Neural-network predictions for materials that may not exist (not first-principles results)

Q: What does ML-r2SCAN give for InPt3Sn5 (space group Imm2, No. 44)?
A: The estimated electronic band gap is 0.00 eV.

Task: estimate the ML-r2SCAN result for AsGaSeSi (space group P-3m1, No. 164).
Answer: estimated electronic band gap 1.03 eV

Q: What does ML-r2SCAN give for ScPd8Al3 (space group P3m1)?
A: The estimated electronic band gap is 0.00 eV.

Q: What does ML-r2SCAN give for B10In8O30RuZr (space group P-1, No. 2)?
A: The estimated electronic band gap is 0.70 eV.

Q: What does ML-r2SCAN+D4 give for CeP (space group Cmc21, No. 36)?
A: The estimated electronic band gap is 0.00 eV.

Task: estimate the ML-r2SCAN result for CMo3Ta3 (space group P4/mmm, No. 123).
Answer: estimated electronic band gap 0.00 eV

Q: What does ML-r2SCAN+rVV10 give for Cu3P2V (space group R-3m, No. 166)?
A: The estimated electronic band gap is 0.00 eV.

Q: What does ML-r2SCAN give for Ag2MgZn (space group Pmm2, No. 25)?
A: The estimated electronic band gap is 0.00 eV.